Surrogate-model predictions

surrogate r2SCAN+rVV10 predicts that Pnma NiGe(101) on Fm-3m Ac(100) has an ideal work of separation of 2.7 J/m².